Estimated by a model fitted to DFT

According to surrogate HSE06, chlorine incorporated on the oxygen sublattice paired with tellurium incorporated on the oxygen sublattice in sapphire (Al2O3) (remark: shallow levels aren't counted) has a (3+/2+) thermodynamic transition level above the valence band edge of 1.42 eV.

According to ML-predicted HSE06, tin incorporated on the indium sublattice paired with the iron interstitial in c-In2O3 has a complex binding energy for neutral pair from neutral constituents (positive = bound) of -0.02 eV.

According to ML-predicted HSE06, a nitrogen antisite on the oxygen site paired with a nitrogen vacancy defect in Si2N2O [Cmc2_1, no. 36] has a complex binding energy for neutral pair from neutral constituents (positive = bound) of 2.22 eV.

According to surrogate HSE06, N on Si's site next to Re on C's site in 3C-SiC [F-43m] has a complex binding energy for neutral pair from neutral constituents (positive = bound) of 2.82 eV.

At the ML-predicted HSE06 level, an oxygen antisite on the silicon site paired with sulfur incorporated on the oxygen sublattice in α-quartz SiO2 [P3_221, no. 154] shows a complex binding energy for (O_Si–S_O)′′ from O_Si′′ + S_O^× (positive = bound) of 2.46 eV.

According to surrogate HSE06, germanium incorporated on the zirconium sublattice paired with silicon incorporated on the oxygen sublattice in monoclinic ZrO2 has a complex binding energy for (Ge_Zr–Si_O)^•• from Ge_Zr^× + Si_O^•• (positive = bound) of 3.04 eV.

At the ML-HSE06 level, beryllium incorporated on the cerium sublattice paired with yttrium incorporated on the cerium sublattice in ceria (CeO2) (remark: shallow levels aren't counted) shows a (+/0) thermodynamic transition level above the valence band edge of 0.89 eV.

At the ML-HSE06 level, copper incorporated on the hafnium sublattice paired with magnesium incorporated on the hafnium sublattice in monoclinic HfO2 [P2_1/c, no. 14] (remark: shallow levels aren't counted) shows a (0/−) thermodynamic transition level below the conduction band edge of 4.8 eV.

According to estimated r²SCAN, diffusion of calcium-site zirconium via calcium vacancies in CaF2 [Fm-3m, no. 225] (fluorite-type, 2- charge state) has a migration barrier of 2.39 eV.

According to surrogate HSE06, niobium incorporated on the gallium sublattice paired with zirconium incorporated on the gallium sublattice in β-Ga2O3 [C2/m, no. 12] has a complex binding energy for Fermi level at the conduction band minimum (positive = bound) of 0.15 eV.

At the surrogate HSE06 level, arsenic incorporated on the gallium sublattice paired with carbon incorporated on the gallium sublattice in GaN shows a complex binding energy for Fermi level at the conduction band minimum (positive = bound) of 1.33 eV.

According to ML-estimated HSE06, Sb on Ge's site next to interstitial Fe in zinc-blende SiGe [F-43m] (an ordered alloy) has a complex binding energy for Fermi level in the middle of the gap (positive = bound) of 0.07 eV.